Estimates, from a fitted model

Columns: ML-estimated shear modulus [GPa]; ML-estimated polycrystalline bulk modulus [gigapascals]; ML-estimated heat conductivity [W/(m K)]
CrNiN (No. 225): 106 210 8.8
Ta2Mn7: 99 161 10.4
Ag3AsS1.36Se2.64: 11.2 36.4 0.263
Ni2Os3: 161 310 57
ScErO3: 91 177 2.78
YbInSe3: 18.2 45.0 1.05
ScAsPtPb2O8: 36.1 87 1.28
Ti4.7085Hf0.3005Ge2.74Al0.251: 79 131 5.6
Si2As2O: 23.8 37.5 7.1
Fe2.691Cr0.234Ca0.081Mg0.069Al1.9Si3O12 (No. 230): 95 179 4.46
NiO0.2Se0.8: 35.4 102 5.1
Mg0.92Ca0.08O (No. 225): 117 156 12.9
CuZnAlSe3: 28.7 70 2.28
Br2MgO3Sb2: 20.7 34.5 1.60
LiAl2Te3PS3: 12.8 26.5 1.31
TlNiF3 (No. 221): 40.1 84 2.58
Nb3N4 (No. 71): 167 270 13.6
Ni0.9Ru0.1 (No. 194): 86 200 49.0
Sr6Yb8Pr4SeO27: 62 125 2.37
Cd2Si: 33.3 63 7.4
SrPdSb: 25.9 60 19.7
TaNbS: 77 177 6.7
GaMoP: 99 169 9.3
Cd0.2In2.4Ag0.4B0.08Te3.92: 13.8 28.2 0.81